Rough figures, taken from calculations and perturbed at random.

With the approximate r2SCAN functional, the segregation energy per defect for Rh Σ11(332) with C_i at GB site 1 works out to -0.3 eV.
Using approximate r2SCAN (Ansatz, on a learned potential's structure, mesh ang: 32), we find that the segregation energy per defect for a Σ3(112) grain boundary in W with C in hole 1 is about -1.9 eV.
Method: approximate r2SCAN; property: segregation energy per defect; structure: a Σ3(112) grain boundary in Cu with O in hole 1 and O in hole 2 and O for its tight atom; value: -1.08 eV.
Approximate r2SCAN (Ansatz, relaxing) predicts the segregation energy per defect for a Σ19(116) grain boundary in tungsten decorated with boron interstitials at sites 1 and 2 to be -2.99 eV.
The approximate HSE06 (Ansatz, on a learned potential's structure, mesh ang: 32) prediction for the segregation energy per defect of a Σ27(115) grain boundary in Ir (structure 2) with H substituted at the tight site is -0.5 eV.
Note on a Σ11(113) grain boundary in Rh with Si for its tight atom, in a 2-fold cell: segregation energy per defect with approximate r2SCAN (VASP, on a learned potential's structure, coarse mesh) is about -0.01 eV.
With approximate r2SCAN, the segregation energy per defect for a Σ3(111) grain boundary in W, second form, with its tight atom taken out is about -4.71 eV.
Next is a Σ5(210) GB in Ir with interstitial P at site 1, where approximate r2SCAN (VASP, on a learned potential's structure, cutoff ev: 450, mesh ang: 32) puts the segregation energy per defect at about -2.83 eV.
The approximate r2SCAN (Ansatz, on a learned potential's structure, mesh ang: 32) number for the segregation energy per defect of the Mo Σ3(111) CSL boundary with O solute in interstitial void no. 2 (2-fold simulation cell) is about -2.8 eV.
The short answer is that the approximate r2SCAN segregation energy per defect for a Σ13(320) grain boundary in Cu with S in hole 1 and O for its roomy atom, in a 2-fold cell is about -0.92 eV.
If you need the segregation energy per defect for a Σ3(111) grain boundary in Mo with S in hole 1, approximate r2SCAN (Ansatz, on a learned potential's structure, mesh ang: 32) gives about -2.33 eV.
In approximate LDA (VASP, on a learned potential's structure, mesh ang: 32), the segregation energy per defect associated with the Σ3(111) grain boundary of rhodium with solute S in interstice 1 is about -0.33 eV.
The table lists the approximate LDA (VASP, on a learned potential's structure, mesh ang: 32) segregation energy per defect for a Σ7(123) grain boundary in Ir with Si at interstitial site 2 and C at interstitial site 3 as about -0.82 eV.
Going by approximate r2SCAN (VASP, on a learned potential's structure, cutoff ev: 450, mesh ang: 32, semicore: True), the segregation energy per defect for the Mo Σ27(552) GB with S segregated to interstitial position 1 should be about -2.81 eV.
The entry for a Σ7(123) grain boundary in Cu with O at interstitial site 2 records the approximate r2SCAN segregation energy per defect as about -0.8 eV.
For the segregation energy per defect for a Σ17(223) Cu grain boundary co-doped with C (interstitial, site 2) and S (substitutional, tight site), the approximate r2SCAN (Ansatz, relaxing) value is -0.66 eV.
The segregation energy per defect for a Σ7(123) grain boundary in W with H at interstitial site 2, according to approximate r2SCAN, is -1.3 eV.
For reference, the approximate r2SCAN (Ansatz, on a learned potential's structure, grain ang: 14, mesh ang: 32) segregation energy per defect for a Σ13(320) grain boundary in Mo with vacancies at both the loose site and the tight site is about -1.85 eV.
